Read every value below as a machine-learned estimate of what the stated method would give, not as a calculation or measurement. Some random noise has been added.

For the O interstitial at the boundary between Si(001) and a film of Ti (remark: an idealized interface), the estimated r²SCAN segregation energy is -0.7 eV.
Estimated bulk-to-interface transfer energy (dopant energy at the best interface site minus that in the semiconductor) for an interstitial vanadium atom sitting between the Cd film and the Si(001) surface (remark: an idealized interface) (estimated r²SCAN): -1.0 eV.
The estimated r²SCAN segregation energy per dopant atom for one Ga atom in place of a host Si atom at the junction of a-Ta0.8Zr0.2O2.4 and SiGe3(001) (remark: an idealized interface; a learned potential made the glass) is -0.4 eV.
For the segregation energy (final minus initial energy as the dopant leaves the semiconductor interior for the best interface site) for the F_i defect at the boundary between Si(001) and a film of PtGe (remark: an idealized interface), the estimated r²SCAN value is -1.4 eV.
For the Ru_i defect at the boundary between Ge(111) and a film of Ru (remark: an idealized interface), we find the estimated r²SCAN segregation energy (minimum dopant energy over interface sites minus its energy within the semiconductor) to be -2.0 eV.
The predicted energy of segregation (dopant at the optimal interface site minus dopant in the semiconductor) for vanadium at an interstitial site at the Si(111) face beneath a layer of Au (remark: an idealized interface), using estimated r²SCAN, is about -1.3 eV.
Applied to Zn at a site normally held by Si at the interface of Si(001) with an overlayer of V2H (remark: an idealized interface), estimated r²SCAN gives the dopant segregation energy (positive if the dopant prefers the semiconductor interior to every interface site) as -1.5 eV.
Density functional theory with estimated r²SCAN puts the dopant segregation energy for a single Al interstitial at the buried interface of ScSi-covered Si(111) (remark: an idealized interface) at about -1.3 eV.
In the case of Bi on the Ge sublattice at the interface between Ti3Ir and Ge(111) (remark: an idealized interface), the solute segregation energy (energy with the dopant at its preferred interface site less that with it in the semiconductor) from estimated r²SCAN is about -1.2 eV.
According to estimated r²SCAN, the interface segregation energy (lowest-energy interface site minus semiconductor bulk site) for one P atom in place of a host Ge atom at the boundary between Ge(110) and a film of YSi (remark: an idealized interface) equals about -1.4 eV.
Turning to the Zr/Ge(111) heterointerface hosting As on a host lattice site (remark: an idealized interface), the estimated r²SCAN segregation energy (best interface site versus semiconductor bulk, negative values favour pile-up) amounts to -1.47 eV.
